Predictions of a model fitted to DFT for known or invented materials (not simulated directly):

Task: estimate the ML-r2SCAN result for crystalline MoV in contact with a-ZrO$_{2}$, interfacial oxygen 4.5 nm⁻² (remark: a learned potential made the glass).
Answer: ideal work of separation with unrelaxed surfaces 3.1 J/m²

Q: What does ML-r2SCAN give for Mg$_{3}$Si in contact with a-ZrO$_{2}$, interfacial oxygen 4.5 nm⁻² (remark: a learned potential made the glass)?
A: The ideal work of separation with unrelaxed surfaces is 3.6 J/m².

Task: estimate the ML-r2SCAN result for Ba$_{3}$Ti in contact with a-HfO$_{2}$, interfacial oxygen 4.5 nm⁻² (remark: a learned potential made the glass).
Answer: ideal work of separation with unrelaxed surfaces 2.9 J/m²

Task: estimate the ML-r2SCAN result for HfPt in contact with a-HfO$_{2}$ (remark: a learned potential made the glass).
Answer: ideal work of separation with unrelaxed surfaces 3.5 J/m²

Task: estimate the ML-r2SCAN result for Ga3La on amorphous HfSiO4 (remark: a learned potential made the glass).
Answer: ideal work of separation with unrelaxed surfaces 1.5 J/m²

Task: estimate the ML-r2SCAN result for GaSi3 on amorphous ZrO2 (remark: a learned potential made the glass).
Answer: ideal work of separation with unrelaxed surfaces 1.8 J/m²

Task: estimate the ML-r2SCAN result for crystalline AuMo on amorphous HfO2 (remark: a learned potential made the glass).
Answer: ideal work of separation with unrelaxed surfaces 1.9 J/m²

Q: What does ML-r2SCAN give for crystalline Pt$_{3}$RhN$_{4}$ in contact with a-HfO$_{2}$, interfacial oxygen 2 nm⁻² (remark: a learned potential made the glass)?
A: The ideal work of separation with unrelaxed surfaces is 2.6 J/m².

Q: What does ML-r2SCAN give for Re$_{3}$Zr in contact with a-HfO$_{2}$, interfacial oxygen 2 nm⁻² (remark: a learned potential made the glass)?
A: The ideal work of separation with unrelaxed surfaces is 3.5 J/m².

Q: What does ML-r2SCAN give for SnTa in contact with a-HfSiO$_{4}$, interfacial oxygen 7 nm⁻² (remark: a learned potential made the glass)?
A: The ideal work of separation with unrelaxed surfaces is 1.2 J/m².

Task: estimate the ML-r2SCAN result for CaNb in contact with a-ZrO$_{2}$ (remark: a learned potential made the glass).
Answer: ideal work of separation with unrelaxed surfaces 3.3 J/m²

Task: estimate the ML-r2SCAN result for crystalline TiIrN$_{2}$ in contact with a-Al$_{2}$O$_{3}$ (remark: a learned potential made the glass).
Answer: ideal work of separation with unrelaxed surfaces 1.6 J/m²

Q: What does ML-r2SCAN give for crystalline SrN in contact with a-HfO$_{2}$ (remark: a learned potential made the glass)?
A: The ideal work of separation with unrelaxed surfaces is 2.5 J/m².

Q: What does ML-r2SCAN give for Ru$_{3}$V in contact with a-HfO$_{2}$, interfacial oxygen 4.5 nm⁻² (remark: a learned potential made the glass)?
A: The ideal work of separation with unrelaxed surfaces is 2.7 J/m².

Q: What does ML-r2SCAN give for crystalline Ta3YN4 on amorphous SiO2 (remark: a learned potential made the glass)?
A: The ideal work of separation with unrelaxed surfaces is 1.1 J/m².

Task: estimate the ML-r2SCAN result for Co$_{3}$Pb in contact with a-ZrO$_{2}$ (remark: a learned potential made the glass).
Answer: ideal work of separation with unrelaxed surfaces 0.2 J/m²